The following values are all machine-learning estimates of the named functional's results, rather than calculations or measurements. Some random noise has been added.

Modelling the In(101)/TiN(110) (rock salt structure) stack with C at 0.56 monolayer coverage between the layers (remark: this method has passed no lab check, and failed one on pairs that react) with estimated r2SCAN+rVV10, one finds that the relaxed work of separation (cost per unit area of detaching the film, with the impurity on the more favourable face) is 1.58 J/m².
In the estimated r2SCAN+rVV10 description of Bi(0001) in contact with tetragonal zirconia-type ZrO2(101) across an interface containing a sheet density of 8.1e14 F atoms per cm² (remark: this method failed a lab check: a work of adhesion's change between two substrates), the relaxed work of separation is 0.91 J/m².
With estimated r2SCAN+rVV10, the relaxed work of separation for LaPO4(010) (monazite structure) covered first with O impurities at 1.2e15 cm⁻² and then with Sb(0001) (remark: this method failed a lab check: a work of adhesion's change between two substrates) is about 0.4 J/m2.
Next is the interface between Bi(0001) and B-ended aluminium diboride-type ZrB2(0001) containing S impurities at 3.5e14 cm⁻² (remark: this method has passed no lab check, and failed one on pairs that react), where estimated r2SCAN+rVV10 puts the relaxed work of separation (impurity left on the energetically preferred surface) at 0.92 J/m2.
The predicted relaxed separation work (lower of the values for leaving the impurity on the film or on the substrate) for TiN(001) bonded to OsO2(110) (rutile structure) with Cl at a coverage of 0.40 ML in between (remark: not checked against measurements), using estimated r2SCAN, is about 0.4 J/m².
At the estimated r2SCAN+rVV10 level, the work of separation for In(101) on Al-ended Ta2AlC(0001) (211 MAX structure) with 2.0 atoms/nm² of P where the two meet (remark: this method has passed no lab check, and failed one on pairs that react) is 1.3 J/m².
For Pt(001) deposited over 2.2 Ti atoms per square nanometre on HfO2(101) (tetragonal zirconia structure) (remark: not checked against measurements), we find the estimated r2SCAN relaxed work of separation to be 1.1 J/m².
This section concerns anti-CdI2-type Ta2C(01-11) coated with Y(0001), with H impurities at 1.3e15 cm⁻² at the boundary (remark: this method has passed no lab check, and failed one on pairs that react), whose relaxed work of separation (cost per unit area of detaching the film, with the impurity on the more favourable face) in estimated r2SCAN+rVV10 is about 2.36 J/m².
For the W(110)/B-ended ScB2(11-21) (aluminium diboride structure) junction incorporating an amount of N equivalent to 0.83 ML (remark: this method has passed no lab check, and failed one on pairs that react), the estimated r2SCAN+rVV10 relaxed separation work is about 3.46 J/m².
The estimated r2SCAN functional places the work of separation after relaxation for Ir(111) on O-ended PtCoO2(0001) (delafossite structure) with a sheet density of 1.3e15 N atoms per cm² where the two meet (remark: not checked against measurements) at about 0.0 J/m2.
Estimated r2SCAN | a layer of Au(111) on a substrate of B-ended aluminium diboride-type TiB2(0001) with 3.6 atoms of N per square nanometre sandwiched between them (remark: not checked against measurements) | relaxed adhesion energy (work per area to split the interface, minimized over which surface keeps the impurity) | 0.80 J/m2
System: the Ta(110)/rhombohedral trifluoride-type AlF3(10-10) boundary decorated with C impurities at 1.3e15 cm⁻² (remark: not checked against measurements); functional: estimated r2SCAN; relaxed film-substrate work of separation: 1.1 J/m2.
Modelling the interface between Sn(100) and SiO2(111) (α-cristobalite structure) containing O at an areal density of 13.3 nm^-2 (remark: this method failed a lab check: a work of adhesion's change between two substrates) with estimated r2SCAN+rVV10, one finds that the separation energy per unit area (after relaxation, impurity kept on the side that minimizes the energy) is 0.6 J/m2.
Within the estimated r2SCAN approximation, the interfacial work of separation for Pb(111) bonded to ruthenium diboride-type RuB2(110) with 4.6 atoms/nm² of B in between (remark: not checked against measurements) takes the value 1.1 J/m2.
